These calculated values have been blurred a little, so none is exact

approximate HSE06 predicts that Ti on Hf's site next to a vacancy of Hf in o-HfO2 (Pca21) (remark: Ti_Hf–v_Hf(-4) may not be converged; Ti_Hf–v_Hf can rearrange into a lower defect) has a ε(-2/-4) referenced to the valence band edge of 2.17 eV.